Na7Ge2 [P-3m1, no. 164] by ML-r²SCAN+rVV10 → bulk modulus B 16.7 GPa
RbPt4Ga4 [I4/m, no. 87] by ML-r2SCAN meta-GGA → bulk modulus B 96 GPa